Surrogate-model predictions

| compound | space group | system | functional | remark | double acceptor level (−1/−2) above E$_{v}$ [eV] |
|---|---|---|---|---|---|
| polar orthorhombic HfO$_{2}$ | Pca2$_{1}$ | Mo$_{Hf}$–K$_{Hf}$ | estimated HSE06 hybrid DFT | shallow levels aren't counted | 3.39 |